Machine-learning estimates, not calculations

crystal & functional & remark & interfacial work of separation [J m⁻²] \\
\hline
Sr$_2$Nb$_5$O$_9$(001) [P4/mmm] on a KH(100) [Fm-3m] substrate & ML-predicted r2SCAN+rVV10 & this method failed a lab check: work of separation & 1.76 \\
NbN(10-12) [P-6m2] on a CaGa$_4$O$_7$(100) [C2/c] substrate & ML-predicted r2SCAN+rVV10 & this method failed a lab check: work of separation & 2.95 \\
MgAu(110) [Pm-3m] on an YB$_{12}$(110) [Fm-3m] substrate & ML-predicted r2SCAN+rVV10 & - & 2.16 \\
Mo$_2$GaC(10-10) [P6$_3$/mmc] on a RbHoSe$_2$(10-14) [R-3m] substrate & ML-predicted r2SCAN+rVV10 & this method failed a lab check: work of separation & 0.72 \\
Cr$_3$C$_2$(001) [Pnma] on a FeCo(110) [Pm-3m] substrate & ML-predicted r2SCAN+rVV10 & - & 4.78 \\
RbTbS$_2$(10-14) [R-3m] on a HfS$_3$(001) [P2$_1$/m] substrate & ML-predicted r2SCAN+rVV10 & - & 0.29 \\
VH$_2$(111) [Fm-3m] on a 4H SiC(0001)A substrate & ML-predicted r2SCAN+rVV10 & this method failed a lab check: work of separation & 3.39 \\
Ir(110) [Fm-3m] on a BN(0001) [P6$_3$/mmc] substrate & ML-predicted r2SCAN+rVV10 & this method failed a lab check: work of separation & 0.75 \\